None of the values below was calculated or measured; each is a machine-learned estimate of what the named method would yield. Some random noise has been added.

Estimated HSE06 predicts the pair binding energy for interstitial Nb next to Cl substituting for Ge in Ge (remark: all defects neutral) to be about 2.3 eV.
According to estimated HSE06, the binding energy for the V_Si defect directly beside Se occupying one Ge site in SiGe (F-43m) (remark: all defects neutral) equals 2.7 eV.
Next is a single F interstitial added to a cluster of three Zn substituted next to a vacancy in silicon (remark: all defects neutral), where estimated HSE06 puts the incremental interstitial binding energy at 3.40 eV.
Estimated HSE06 | a vacancy with one As and three Sn on neighbouring lattice sites in Ge (Fd-3m) (remark: all defects neutral) | total binding energy | about 3.4 eV
Here the binding energy (energy released when two neutral defects form a neutral pair) for Zr at an interstitial site next to Ba occupying one Ge site in SiGe, ordered as zinc blende (the real alloy is random) is given by estimated HSE06 as 2.6 eV.
With exchange and correlation described by estimated HSE06, the binding energy for La on a host lattice site and the Ni interstitial in adjacent positions in the germanium lattice (remark: all defects neutral) is 1.86 eV.
Result for a single Fe interstitial attached to a cluster of three Bi substituted next to a vacancy in germanium, estimated HSE06 level, sequential binding energy (energy with which the preformed neutral cluster holds one further neutral interstitial): 1.15 eV.
Evaluating the neutral binding energy (referenced to the two isolated neutral defects, positive if pairing is favoured) for the Mo_Ge substitutional defect in the first coordination shell of the Cl-on-Ge substitution in Ge (Fd-3m) with estimated HSE06 gives about 1.65 eV.
For the defect in Si made by adding the Mo interstitial to the CV cluster (remark: all defects neutral), the incremental interstitial binding energy at the estimated HSE06 level of theory is about 3.6 eV.
Question: For a single W atom replacing Ge paired with the Br_Ge substitutional defect at nearest-neighbour distance in germanium, what is the neutral-pair binding energy in estimated HSE06? Answer: about 1.87 eV.
Estimated HSE06 puts the neutral-pair binding energy (positive when the pair is more stable than its separate neutral parts) for Pt at an interstitial site and substitutional Ni on the Ge site on neighbouring sites in germanium at 1.3 eV.
Going by estimated HSE06, the binding energy (neutral pair relative to its separate neutral parts, positive if bound) for a defect pair in SiGe, ordered as zinc blende (the real alloy is random) with Pd at a site normally held by Ge next to Sn on the Ge sublattice should be about 0.1 eV.
Estimated interstitial binding energy (relative to the existing neutral cluster and a distant neutral interstitial, positive if bound) for the vacancy-dopant cluster Bi4V in Si (Fd-3m) with the Cl interstitial attached (estimated HSE06): 0.7 eV.
Checked the estimated HSE06 pairwise binding energy for Ta substituting for Ge next to substitutional Y on the Si site in SiGe (remark: all defects neutral) and got 3.30 eV.
